# ML estimates for real and hypothetical materials

formula, symmetry, system, functional, remark, (-/0) thermodynamic transition level above the valence band edge [eV]
PbTe, Fm-3m, In on Pb's site, ML-HSE06, further charges may be stable, 0.41
Y4C7, P21/c, Ba on C's site, ML-DD-RSH-CAM, further charges may be stable, 0.61
Pr2Ti3O9, C2, Mg-for-Pr substitution, ML-r²SCAN with HSE06 band edges, further charges may be stable; 4f levels left out, 0.74
BPS4, I222, F-for-S substitution, ML-DD-RSH-CAM, further charges may be stable, 2.14
InAlS3, Cc, Mn-for-In substitution, ML-r²SCAN+rVV10 with HSE06 band edges, further charges may be stable, 1.13
Li3Y3ZrSe8, R-3m, Zr vacancy, ML-r²SCAN+rVV10 with HSE06 band edges, further charges may be stable, 0.74
KCuTe, Pnma, Ni-for-Cu substitution, ML-DD-RSH-CAM, further charges may be stable, 2.88
TlPt2Se3, P-3m1, O-for-Se substitution, ML-r²SCAN with HSE06 band edges, further charges may be stable, 0.97
IrAs3, Im-3, Sn-for-As substitution, ML-DD-RSH-CAM, further charges may be stable, 0.00
BeSnAs2, I-42d, vanadium-for-Be substitution, ML-r²SCAN with HSE06 band edges, further charges may be stable, 1.32
TiSiO4, F-43m, H interstitial, ML-HSE06, further charges may be stable, 5.00
BaAc2Se4, Fddd, Ba on Ac's site, ML-r²SCAN+rVV10 with HSE06 band edges, further charges may be stable, 0.44
BaTe3, P-421m, Sb-for-Te substitution, ML-DD-RSH-CAM, further charges may be stable, 0.59
Ca2SiS4, Pnma, Br on S's site, ML-r²SCAN with HSE06 band edges, further charges may be stable, 3.18
InSbSe, Pm, Sb vacancy, ML-DD-RSH-CAM, further charges may be stable, 0.81
MgGeN2, Pna21, N on the Ge site, ML-r²SCAN with HSE06 band edges, further charges may be stable, 2.94